formula	symmetry	case	theory	remark	result
CaLa2SbN	No. 123	-	ML-r2SCAN+rVV10	-	L* 50.1
Ga4Al3	No. 148	-	ML-r2SCAN	-	mean interband ε″ (800–2500 nm) 96.3
TiV4WSi2	No. 11	-	ML-r2SCAN	-	elastic constant C13 128 GPa
bismuthyl fluoride	No. 4	-	ML-r2SCAN+rVV10 and r2SCAN	-	maximum k_t² 11.07 %
K2In4O7	No. 162	-	ML-r2SCAN	-	c-axis hole effective mass 9.0 m_0
MgCdZn2S4	No. 82	P_S	ML-r2SCAN, against HSE06's band edges	-	trap depth of the deepest defect level, relative to the nearest band edge 1.32 eV
Pd5ScAu2	No. 139	-	ML-r2SCAN	probably metallic, and in good metals electrons carry most of the heat	lower limit of lattice thermal conductivity 0.733 W/(m K)
EuBi2F9	No. 191	-	ML-r2SCAN shifted to the HSE06 gap	-	n⊥c (λ = 589 nm) 1.70